Estimates, from a fitted model

Each compound, then its ML-estimated refractive index
NH<sub>4</sub>HgBr<sub>3</sub> = 1.90
BeSiP<sub>2</sub> = 2.97
CeH₂I₂Se₆ = 2.63
Hg<sub>3</sub>H<sub>10</sub>C<sub>2</sub>S<sub>3</sub>O<sub>19</sub> = 1.65
Ba<sub>3</sub>Nd<sub>3</sub>Ge<sub>2</sub>SbO<sub>14</sub> = 1.88
Ba<sub>3</sub>Zn<sub>2</sub>(ClO<sub>2</sub>)<sub>2</sub> = 1.91
BaSr(SiO3)2 = 1.68
Sr2MnF6 = 1.45
ZnH<sub>4</sub>NF<sub>3</sub> = 1.46
ZrCdO3 = 2.10
Ge2S2O [Cmc21] = 2.30
Cs8KBiSb4Cl24 = 1.87
La<sub>4</sub>PFO<sub>8</sub> = 1.88
Er<sub>9</sub>GaCu<sub>6</sub>S<sub>21</sub> = 2.68
Rb4HfO4 = 1.69
K<sub>3</sub>Gd<sub>3</sub>W<sub>6</sub>Sn<sub>2</sub>S<sub>28</sub> = 2.57